Estimates, from a fitted model

Columns: ML-estimated total thermal conductivity [W/(m K)]; ML-estimated Debye temperature Θ_D [K]; ML-estimated highest phonon frequency [cm⁻¹]
Li0.75Na0.25FeO2: 4.72, 569, 660
CdSi2O5: 4.04, 563, 1000
Cu12As4Se13: 0.76, 177, 250
VAsTe: 3.40, 295, 310
CaMgAgSnAs3: 1.14, 253, 270
CrOI: 5.8, 240, 590
Ba2ZnP2: 1.28, 242, 290
Li3Sb4Ti3: 2.05, 273, 370